Note: every value here is a machine-learned estimate of the named method's result; none was calculated or measured. Some random noise has been added.

The table lists the surrogate r2SCAN segregation energy per dopant atom for a single S atom replacing Si at the interface that Si(001) forms with Sn (remark: an idealized interface) as about -2.27 eV.
What does surrogate r2SCAN give for the solute segregation energy (energy with the dopant at its preferred interface site less that with it in the semiconductor) of Nb at an interstitial site at the plane of contact between ScGe (CrB type) and Si(001) (remark: an idealized interface)? -2.5 eV.
Within the surrogate HSE06 approximation, the binding energy (separated minus paired, all defects neutral) for the first-neighbour pair formed by Ti occupying one B site and the Cl_i defect in BN (F-43m) takes the value 4.45 eV.
System: N at an interstitial site at the interface of V3Rh (relaxed from COD 1538188) on SiGe(001) (remark: an idealized interface); functional: surrogate r2SCAN; interface segregation energy: -2.2 eV.
At the surrogate HSE06 level, the pair binding energy (neutral charge states, negative if unbound) for Sr at a site normally held by Hf adjacent to an extra Fe atom between lattice sites in monoclinic HfO2 is 5.4 eV.
At the surrogate HSE06 level, the interstitial-to-cluster binding energy for an extra Zr atom between lattice sites added to a vacancy whose nearest neighbours include three Sb in Si (remark: all defects neutral) is about 1.9 eV.
If you need the binding energy (cost of moving the two defects far apart, all species neutral) for a complex of the Cd-on-Si substitution and a single Mg atom replacing Si at nearest-neighbour separation in SiGe (F-43m), surrogate HSE06 gives 0.2 eV.
With exchange and correlation described by surrogate r2SCAN, the relaxed film-substrate work of separation for rock salt-type ZrC(110) covered first with a sheet density of 1.1e15 B atoms per cm² and then with Mo(110) (remark: not checked against measurements) is 4.2 J/m2.
In surrogate HSE06, the defect-pair binding energy (all species neutral, positive for attraction) associated with Li at an interstitial site in the first coordination shell of interstitial Sc in zinc-blende CdTe is 0.6 eV.
In the case of a complex of one Bi atom in place of a host O atom and the Na-on-Sr substitution at nearest-neighbour separation in tetragonal SrTiO3, the binding energy (drop in energy from two distant neutral defects to one neutral pair) from surrogate HSE06 is 3.3 eV.
For the interstitial binding energy (relative to the existing neutral cluster and a distant neutral interstitial, positive if bound) of Fe at an interstitial site bound to a monovacancy with two S substituted in its first shell in silicon, surrogate HSE06 yields 2.4 eV.
